Zr₂HfLi₆N₆ [P3̄1m, trigonal], (0001)-oriented surface, from the bulk band edges by ML-r2SCAN → ionization energy 2.43 eV
Cs₂SiAs₂ [Ibam, orthorhombic], (010)-oriented surface, from the bulk band edges by ML-r2SCAN+rVV10 → ionization energy 2.13 eV
AlF2 [C2/c], (11-1) surface, from the bulk band edges by ML-HSE06 → ionization energy 6.19 eV
PtAuF5 [P-1], (010) surface, from the bulk band edges by ML-HSE06 → ionization energy 8.29 eV
BaSnB₂O₆ [R3̄, rhombohedral], (0001)-oriented surface, from the bulk band edges by ML-r2SCAN → ionization energy 4.24 eV
Sc₅NaO₈ [C2/m, monoclinic], (201̄)-oriented surface, from the bulk band edges by ML-r2SCAN → ionization energy 6.10 eV
C14H8Cl4N2OS [P-1], (101) surface, from the bulk band edges by ML-HSE06 → ionization energy 6.16 eV
Na2CdSiS4 [I-4], (110) surface, from the bulk band edges by ML-HSE06 → ionization energy 6.42 eV
BeMg₃Se₄ [I4̄2m, tetragonal], (102)-oriented surface, from the bulk band edges by ML-HSE06 → ionization energy 6.75 eV
magnesium silicon phosphide [P4₁2₁2, tetragonal], (001)-oriented surface, from the bulk band edges by ML-HSE06 → ionization energy 6.08 eV
CsHf4O7N [P42/m], (121) surface, from the bulk band edges by ML-HSE06 → ionization energy 6.59 eV
Cs₂Ni(H₂P₂O₇)₂·2H₂O [P1̄, triclinic], (001)-oriented surface, from the bulk band edges by ML-r2SCAN+U → ionization energy 7.07 eV
Mn₂La₂Sr₂O₇ [P2₁/c, monoclinic], (001)-oriented surface, from the bulk band edges by ML-HSE06 → ionization energy 3.67 eV
Sn₂MgO₅ [P1̄, triclinic], (101̄)-oriented surface, from the bulk band edges by ML-r2SCAN → ionization energy 7.18 eV
La₃Si₂O₈F [C2/c, monoclinic], (312̄)-oriented surface, from the bulk band edges by ML-r2SCAN → ionization energy 6.82 eV
V₁₀K₅O₂₇F [Pm, monoclinic], (210)-oriented surface, from the bulk band edges by ML-r2SCAN+rVV10 → ionization energy 7.43 eV
AlIn₂Sb₃ [I4̄m2, tetragonal], (001)-oriented surface, from the bulk band edges by ML-HSE06 → ionization energy 4.62 eV
AgMoCO4 [R3c], (10-11) surface, from the bulk band edges by ML-r2SCAN → ionization energy 5.56 eV
Ga₂Ni₂O₅ [C2, monoclinic], (001)-oriented surface, from the bulk band edges by ML-r2SCAN+U → ionization energy 6.50 eV
Al₈Ga₇ScAs₈P₈ [P1, triclinic], (110)-oriented surface, from the bulk band edges by ML-HSE06 → ionization energy 5.67 eV
lithium trivanadate [P2₁/m, monoclinic], (102)-oriented surface, from the bulk band edges by ML-HSE06 → ionization energy 9.33 eV
LiCdGaO3 [R-3m], (01-15) surface, from the bulk band edges by ML-HSE06 → ionization energy 6.70 eV
NpP2S7 [Fddd], (111) surface, from the bulk band edges by ML-r2SCAN+rVV10 → ionization energy 6.42 eV
CdCsAsO₄ [P2₁/m, monoclinic], (001)-oriented surface, from the bulk band edges by ML-HSE06 → ionization energy 5.73 eV